Rough figures, taken from calculations and perturbed at random

{"formula": "m-HfO₂", "case": "Al_Hf-Sn_Hf associate", "xc": "approximate DFT-HSE06", "acceptor ionization energy (−/0) [eV]": 0.5}